# Machine-learning estimates (not first-principles results)

Cs2SnBr4Cl2 (#12)
functional: ML-r2SCAN+rVV10
remark: without LO-TO splitting
ω_max(Γ): 286 1/cm

film of Y(0001) on NaTaO3(010)
functional: ML-r2SCAN+rVV10
remark: this method failed a lab check
ideal work of separation (W_sep): 1.5 J m⁻²

AlAsSb (Sb fraction 0.4375)/InAlAs (In fraction 0.1875) interface grown on InP(001)
functional: ML-HSE06 + spin-orbit coupling
remark: this method failed a lab check
conduction band offset (second layer relative to the first layer): -0.1 eV

Ba0.5Sr0.5TiO3/PbTi0.25Ge0.75O3 interface grown on PbSnO3(001)
functional: an ML model of a dielectric-dependent hybrid + spin-orbit coupling
remark: this method failed a lab check
valence band offset (first layer relative to the second layer): -0.6 eV

ZrTaNbON4 (#36), In_Zr defect
functional: an ML model of the study of a defect (r2SCAN, against HSE06's band edges, with one trapped carrier's self-interaction removed)
remark: further charges may be stable
E_form (mid-gap Fermi level, growth conditions favoring the defect): 2.4 eV

Zr3TiGe2Se8O4 (#74)
functional: ML-HSE06 hybrid DFT
predicted band gap: 0.5 eV

ScNi2Ga–CdS(000-1) interface
functional: ML-r2SCAN meta-GGA
interface energy per unit area: -1.2 J m⁻²

HfCuAu (#129), Au_i diffusion, path: the easiest
functional: ML-r2SCAN on a learned potential's paths
migration barrier: 0.4 eV

silver bismuth disulfide (AgBiS2) (#15)
functional: ML-HSE06, on the structure from r2SCAN+rVV10
HSE06 electronic dielectric constant: 10

Cs2InHfV3O12 (#12)
functional: ML-r2SCAN+U
ΔH_f: -2.6 eV per atom

C5H4HgN2O5 (P21/c)
functional: ML-r2SCAN+rVV10
m_h: 6 m0

Mg2MnPd3 (P4/mmm)
functional: ML-r2SCAN meta-GGA
ΔH_f: -0.7 eV per atom

amorphous Zr0.68Si0.32O1.172N0.552
functional: ML-r2SCAN+rVV10
remark: a learned potential made the glass
gravimetric density: 4.7 g/cm³

Mg2NbCo5B2 (P4/mbm), (100) surface
functional: ML-r2SCAN meta-GGA
γ_surf: 2.5 J m⁻²

(121)-oriented Y4AgAlSi4 surface (#83)
functional: ML-r2SCAN meta-GGA
work function: 3.8 eV

P-3m1 La2O3(01-11) on Pmc21 ScAlN2(010) [wurtzite (10-10)]
functional: ML-r2SCAN+rVV10
remark: this method failed a lab check
separation work: 1.6 J m⁻²

(11-20)-oriented Sr6CaSn(GaO3)6 surface (#148)
functional: ML-r2SCAN meta-GGA
IP: 4.3 eV

Rb4NaCe3Se8 (#166)
functional: ML-r2SCAN+rVV10
ΔH_f: -1.8 eV per atom

SiO2/HfO2 (amorphous, oxide dipole layer with Gd/Dy = 75/25)
functional: ML-r2SCAN meta-GGA
remark: a learned potential made the glass; this method failed a lab check; the HfO2 is largely crystalline
ΔV_th: -0.43 V

amorphous Ge29Te42Se29
functional: ML-r2SCAN with HSE06's shift
remark: a learned potential made the glass; this method failed a lab check
predicted Tauc gap energy E_T: 0.8 eV

a-SiO2 with an Ir3Ga overlayer
functional: ML-r2SCAN meta-GGA
remark: a learned potential made the glass; this method failed a lab check
effective gate work function φ_m,eff: 4.6 eV

Zn3TeI4 (#119), at 300 K
functional: ML-r2SCAN+rVV10
lattice thermal conductivity κ_pure of isotopically pure material: 1.5 W/mK

Ag2WOF6 (Cm), (010) surface
functional: ML-r2SCAN meta-GGA
γ_surf: 0.2 J m⁻²

YS7 (#225)
functional: ML-r2SCAN meta-GGA
ΔH_f: -0.5 eV per atom